A fitted model's guesses for materials that may not exist:

crystal  method  remark  work of separation [J/m²]
Ru(0001) coating on Sr-terminated cubic perovskite-structured SrVO3(001)  ML-r2SCAN+rVV10  this method failed a lab check  1.1
Ru(0001) coating on Si-terminated 312 MAX-structured Ti3SiC2(0001)  ML-r2SCAN+rVV10  this method failed a lab check  4.8
Mg(0001) coating on Ti-terminated 312 MAX-structured Ti3SiC2(0001)  ML-r2SCAN+rVV10  this method failed a lab check  2.6
La(111) coating on ζ-Fe2N-structured Mo2C(111)  ML-r2SCAN+rVV10  this method failed a lab check  3.2
Sb(0001) coating on zircon-structured ScPO4(100)  ML-r2SCAN+rVV10  this method failed a lab check  0.3
Ba(110) coating on tugarinovite-structured WO2(111)  ML-r2SCAN+rVV10  this method failed a lab check  2.0
Pt3Sn(111) coating on Ta-terminated TaN(10−12) (tungsten carbide type)  ML-r2SCAN+rVV10  this method failed a lab check  4.4
Ni(111) on Al-ended Ti2AlN(0001) (211 MAX structure)  ML-r2SCAN+rVV10  this method failed a lab check  4.3
W(110) coating on orthorhombic perovskite-structured LaGaO3(120)  ML-r2SCAN+rVV10  this method failed a lab check  2.1
Al3Sc(111) coating on MoN-terminated δ-MoN-structured MoN(11−20)  ML-r2SCAN+rVV10  this method failed a lab check  3.2
Cu3Au(111) on MgF2(100) (rutile structure)  ML-r2SCAN+rVV10  this method failed a lab check  0.3
Cu(001) on TiO2(001) (anatase structure)  ML-r2SCAN+rVV10  this method failed a lab check  1.2
Pd(001) coating on rutile-structured IrO2(110)  ML-r2SCAN+rVV10  this method failed a lab check  2.3
AgMg(110) coating on wolframite-structured MgWO4(−111)  ML-r2SCAN+rVV10  this method failed a lab check  1.0
CuPd(110) coating on V-terminated A15-structured V3Si(111)  ML-r2SCAN+rVV10  this method failed a lab check  4.0
Be(0001) on In2O3(110) (bixbyite structure)  ML-r2SCAN+rVV10  this method failed a lab check  1.9